Estimated by a model fitted to DFT

Pm-3m NdZn(100) on Fm-3m LaTe(100); ML-estimated r2SCAN+rVV10; work of separation per unit area: 1.31 J/m2
P6̄m2 MoP(0001)/R3̄m RbLuO₂(101̄4); ML-estimated r2SCAN+rVV10 (remark: this method failed a lab check: work of separation); work of separation per unit area: 1.02 J/m2
P-6m2 TaN(10-10) on I-4 ZnGa2Te4(100); ML-estimated r2SCAN+rVV10 (remark: this method failed a lab check: work of separation); work of separation per unit area: 0.35 J/m2
Pm-3m Ni3Si(110) on P63/mmc PtSn(10-10); ML-estimated r2SCAN+rVV10; work of separation per unit area: 2.89 J/m2